# Properties predicted by machine learning

Within ML-HSE06, a Cl dopant on an O site (Cl_O) in lutetium vanadium oxide (LuVO4) (I41/a) (remark: further charges may be stable) is found to have a transition level ε(+/0) measured from the VBM of 2.46 eV. orthorhombic Hf3AlN(010) on a SiO2(001) (I-42d) substrate was studied in ML-r2SCAN+rVV10 with HSE06 band edges (remark: this method failed a lab check), where its barrier height ΦBn equals 2.56 eV. Within ML-PBEsol, MgIn2Ge (P4/mmm) is found to have a room-temperature resistivity of 11.8 μΩ-cm. Within ML-r2SCAN, paired Pd-on-La and La-on-Pd antisites in intermetallic La6Rh3Pd (P21/m) (charge: 0) is found to have a swap energy ΔE_swap for two nearby atoms of 2.40 eV. Within ML-r2SCAN, amorphous Fe74B14Al12 (remark: a learned potential made the glass) is found to have a mass per unit volume of 6.82 g/cc. barium manganese iron fluoride (BaMnFeF7) (C2/c) was studied in ML-r2SCAN+U and HSE06, where its static dielectric constant ε0 equals 11.4. Within ML-r2SCAN+rVV10 with HSE06 band edges, an Au(100) contact to SnO monolayer (remark: this method failed a lab check) is found to have a barrier height ΦBn of 1.57 eV. Within ML-r2SCAN+U, the (116) surface of BaFe(CO3)2 (P-42c) (from the bulk band edges) is found to have an ionization energy of 4.80 eV. a Cu(111) coating on fluorite-type CeO2(110) was studied in ML-r2SCAN+rVV10 with HSE06 band edges, where its barrier height ΦBn equals 0.94 eV. A native Ba interstitial (Ba_i) in barium indium oxide (BaIn2O4) (Fd-3m) was studied in ML-HSE06 (remark: further charges may be stable), where its transition level ε(+/0) measured from the VBM equals 3.19 eV. amorphous La74Al26 oxide was studied in ML-r2SCAN with HSE06's shift (remark: a learned potential made the glass; this method failed a lab check), where its predicted optical band gap (Tauc) equals 5.21 eV. Within an ML model of a learned potential, amorphous Si44Y43Al13 oxynitride with 11% N is found to have a density (d) of 3.82 g/cc. Within ML-r2SCAN with HSE06's shift, amorphous Si93Ta7 oxide (remark: a learned potential made the glass; this method failed a lab check) is found to have a predicted optical band gap (Tauc) of 6.25 eV. Sr2PtWO6 (C2/m) was studied in ML-r2SCAN+U, where its effective mass of electrons equals 0.88 m0. CoTi7O16 (P21/m) was studied in ML-r2SCAN, where its G equals 84 GPa. Within ML-HSE06, Sr3ZrNb4O15 (P4bm) is found to have a predicted energy band gap of 3.68 eV. Within ML-r2SCAN+rVV10, Bi2P4O9 (Immm) is found to have a bulk modulus of 37.1 GPa. InGa7Co8Ge7S (31-1) (C2/c) was studied in ML-RPBE, where its RPBE adsorption energy of O equals 0.20 eV. Ba2As6O17 (P21/c) was studied in ML-r2SCAN, where its effective mass (holes) equals 8.9 m0. Within ML-r2SCAN with HSE06 band edges, a Fe dopant on a Nb site (FeNb) in yttrium niobium oxide (YNbO4) (C2/c) (in the growth environment that most promotes this defect) (remark: further charges may be stable) is found to have a formation energy ΔEf with the Fermi level at the center of the bandgap of 0.30 eV. hexagonal MoSe2(0001) with a cubic PbS(100) overlayer, fit 2 was studied in ML-r2SCAN+rVV10 (remark: this method failed a lab check), where its ideal work of separation equals 0.38 J m-2. Within ML-r2SCAN, strontium indium ruthenium oxide (Sr2InRuO6) (P21/c) is found to have a static dielectric constant ε0 of 21.1. Sn6As2Te (C2/m) was studied in ML-r2SCAN, where its bulk modulus equals 35.5 GPa. Within ML-r2SCAN+rVV10, bilayer RhNiTe4 (remark: this method failed a lab check) is found to have a W_sep of 0.743 J m-2. a BeAu contact to diamond(110) was studied in ML-r2SCAN, where its specific interface energy γi equals 3.73 J m-2. tetragonal TiSb2(112) with a tetragonal In(101) overlayer, fit 3 was studied in ML-r2SCAN+rVV10 (remark: this method failed a lab check), where its ideal work of separation equals 1.19 J m-2. Within ML-r2SCAN+rVV10, two-layer RhNiCl4 (remark: this method failed a lab check) is found to have a W_sep of 0.234 J m-2. Within ML-HSE06, As49Sb13Se38 glass (at.%) (remark: a learned potential made the glass) is found to have a predicted Eg (without band tails) of 1.82 eV. Within ML-r2SCAN, W dissolved in Pt at 600 K is found to have an intergranular segregation free energy of -0.03 eV. Na2Nd3Dy9Sc2Hg3 (P3m1) was studied in ML-r2SCAN+rVV10, where its G equals 22.4 GPa. Within ML-r2SCAN+rVV10, BaMg2Sb2 (P-3m1) is found to have a formation energy from the elements of -0.96 eV per atom. N dissolved in Al at 500 K was studied in ML-r2SCAN, where its intergranular segregation free energy equals -0.37 eV.